Machine-learning estimates, not calculations

Calculations on a nearest-neighbor pair of an extra, interstitial C atom and a P atom occupying a La site in hexagonal La2O3 with surrogate HSE06 (remark: shallow levels aren't counted) yield a distance of the 0/-2 level below the conduction band of 1.36 eV.
Calculations on K substituting for In as a nearest neighbour of Be at a site normally held by In in bixbyite In2O3 with ML-estimated HSE06 (remark: shallow levels aren't counted) yield a -2/-3 ionization level above the VBM of 2.26 eV.
Calculations on one As atom in place of a host O atom paired with Ti occupying one Zr site at nearest-neighbour distance in monoclinic ZrO2 (space group P21/c) with estimated HSE06 yield a binding energy (positive if they attract) (As_O(-1) + Ti_Zr(0) → As_O–Ti_Zr(-1)) of 0.7 eV.
Calculations on interstitial Ge next to interstitial H in zinc-blende SiGe (an ordered alloy) with ML-predicted HSE06 (remark: shallow levels aren't counted) yield a transition level below conduction band (+1/0) of 0.32 eV.
With ML-HSE06, we obtain for a Mo vacancy beside a Zr_Mo substitution in bulk 2H-MoS2 (remark: shallow levels aren't counted) a CBM-referenced depth of ε(0/-1) of 1.42 eV.
With ML-predicted HSE06, we obtain for Li on Ga's site next to interstitial Cr in zinc-blende GaAs a binding energy of the complex formed via Li_Ga(-1) + Cr_i(+1) → Li_Ga–Cr_i(0) of 1.57 eV.
Calculations on the interstitial Co atom in the +2 charge state in ZnTe (zinc-blende) with estimated HSE06 yield a hopping barrier for long-range diffusion of 0.51 eV.
With ML-estimated HSE06, we obtain for the 0 state of Zn on interstitial sites in β-Si3N4 a long-range migration barrier of 0.11 eV.